Estimates, from a fitted model

Columns: ML-estimated stiffness coefficient C11 [gigapascals]; ML-estimated melting point [kelvin]
CaIF | 66, 1100
C₂F₅Rb₃ | 31.3, 700
Bi₁₂Os₄Nd | 128, 1100
Ga₃Ba₄F₁₇ | 78, 1100
PdCoSeO | 198, 1300
CrNbFe | 322, 1700
SrNi2 | 116, 1200
EuTi₀.₉₆Nb₀.₀₄O₃ | 321, 2200
cubic Tb₂Se₃ (space group I-43d) | 121, 2000
hexagonal Ta₀.₉₅Nb₀.₀₅ (space group P6₃/mmc) | 271, 3100
Fe₂.₈₀₈Mn₀.₁₁₇Ca₀.₀₈₁Mg₀.₀₆₉Al₁.₉Si₃O₁₂ | 305, 1700
ordered K₀.₅Rb₀.₅Br | 34.1, 920
Ca₁.₇Sr₀.₃N | 102, 1300
Sb₀.₉₉N₀.₀₁ | 92, 800
SeF₆ | 8.9, 150
Cs2AgBiH6 | 29.5, 600